Values estimated by a neural network (not first-principles results).

rhombohedral rubidium lithium aluminum fluoride (Rb2LiAl3F12) (R-3m, no. 166); ML-r2SCAN; Debye temp. (from avg. phonon frequency): 621 K